Neural-network predictions for materials that may not exist:

Y6PTe4 (Cmcm)
functional: ML-r2SCAN
free-carrier plasma frequency: 2.04 eV

Nb8Rh23Bi (No. 123)
functional: ML-r2SCAN
free-carrier plasma frequency: 3.93 eV

Ti6TaRh5 (No. 71)
functional: ML-r2SCAN
free-carrier plasma frequency: 3.46 eV

TaNb4Si4 (I4/m)
functional: ML-r2SCAN
free-carrier plasma frequency: 3.30 eV

Hg3SnH4 (No. 2)
functional: ML-r2SCAN
free-carrier plasma frequency: 4.12 eV

YRhCuSi2 (No. 119)
functional: ML-r2SCAN
free-carrier plasma frequency: 4.78 eV

Sr16Mg2Zn13Ag3Sn3 (No. 12)
functional: ML-r2SCAN
free-carrier plasma frequency: 1.99 eV

Pd7Ag (No. 123)
functional: ML-r2SCAN
free-carrier plasma frequency: 5.75 eV

MgAuAl2 (No. 63)
functional: ML-r2SCAN
free-carrier plasma frequency: 5.90 eV

Zn2CoSe2 (Ibam)
functional: ML-r2SCAN
free-carrier plasma frequency: 1.04 eV

TbReSc3 (I4mm)
functional: ML-r2SCAN
free-carrier plasma frequency: 2.46 eV

LaIn4Ga2Au15 (No. 12)
functional: ML-r2SCAN
free-carrier plasma frequency: 4.66 eV

Hf9Th3Nb4Rh8 (No. 99)
functional: ML-r2SCAN
free-carrier plasma frequency: 3.70 eV

Pd9Mg2Te (No. 123)
functional: ML-r2SCAN
free-carrier plasma frequency: 3.42 eV

CoSiSnGeRu (I-42m)
functional: ML-r2SCAN
free-carrier plasma frequency: 3.91 eV

Sc4Cu2Ga5 (P2/m)
functional: ML-r2SCAN
free-carrier plasma frequency: 4.16 eV

AgScIr2O6 (No. 65)
functional: ML-r2SCAN
free-carrier plasma frequency: 1.98 eV

Mo3C2H (No. 187)
functional: ML-r2SCAN
free-carrier plasma frequency: 5.69 eV

Ba2Au4SnSb3 (P-4m2)
functional: ML-r2SCAN+rVV10, from the Fermi surface
mean intraband plasma frequency: 3.66 eV

NaRh2H7 (Cmmm)
functional: ML-r2SCAN
free-carrier plasma frequency: 4.47 eV

Ba21Al40 (No. 157)
functional: ML-r2SCAN
free-carrier plasma frequency: 1.58 eV

Tb2CdRe6Ge16 (No. 115)
functional: ML-r2SCAN
free-carrier plasma frequency: 1.31 eV

PrFeB (No. 164)
functional: ML-r2SCAN
free-carrier plasma frequency: 2.31 eV

Ba2NiCu3As4 (No. 65)
functional: ML-r2SCAN
free-carrier plasma frequency: 3.64 eV

Ba4SrAu4 (No. 12)
functional: ML-r2SCAN
free-carrier plasma frequency: 2.49 eV

BaPtZnGa (No. 160)
functional: ML-r2SCAN
free-carrier plasma frequency: 4.60 eV

Y3RhSn3Ge2 (No. 189)
functional: ML-r2SCAN
free-carrier plasma frequency: 3.74 eV

Li3YAg2 (No. 12)
functional: an ML model of the bands' velocities (r2SCAN, with PBEsol's spin-orbit correction)
r2SCAN plasma frequency: 3.57 eV

ErNi4Cd (No. 216)
functional: ML-r2SCAN
free-carrier plasma frequency: 3.60 eV

ScPdSb (No. 62)
functional: ML-r2SCAN
free-carrier plasma frequency: 0.77 eV

BiMo6Se8 (R-3)
functional: ML-r2SCAN
free-carrier plasma frequency: 1.28 eV

ZrMn3GaFe3Co4 (P4/mmm)
functional: ML-r2SCAN
free-carrier plasma frequency: 3.16 eV